{"formula": "Al0.75Ga0.25N/In0.125Al0.75Ga0.125N on GaN(0001)", "xc": "ML-HSE06 + SOC", "remark": "this method failed a lab check", "hole barrier from the first layer into the second [eV]": -0.06}